ML estimates

## FeAl2Te4 [R-3m]
ML-r2SCAN+rVV10 results
hole effective mass: 2.41 m_0

## orthorhombic AgAlO2
ML-r2SCAN+rVV10 results
hole effective mass: 4.8 m_0